(Na,Ge)O$_x$-inserted amorphous SiO$_2$/HfO$_2$ (inserted cations: 75% Na, 25% Ge) was studied in ML-r2SCAN (remark: a learned potential made the glass; this method failed a lab check; the HfO2 is largely crystalline), where its threshold shift equals -1.225 V.
a-SiO$_2$/TmO_x/a-HfO$_2$ (3.6×10¹⁴ Tm atoms/cm² in the interlayer) was studied in ML-r2SCAN (remark: a learned potential made the glass; this method failed a lab check; the HfO2 is largely crystalline), where its threshold shift equals -0.244 V.
Within ML-r2SCAN, (Ac,Dy)O$_x$-inserted amorphous SiO$_2$/HfO$_2$ (inserted cations: 75% Ac, 25% Dy) (remark: a learned potential made the glass; this method failed a lab check; the HfO2 is largely crystalline) is found to have a threshold shift of -0.549 V.
(Tc,Zr)O$_x$-inserted amorphous SiO$_2$/HfO$_2$ (inserted cations: 50% Tc, 50% Zr) was studied in ML-r2SCAN (remark: a learned potential made the glass; this method failed a lab check; the HfO2 is largely crystalline), where its threshold shift equals -0.204 V.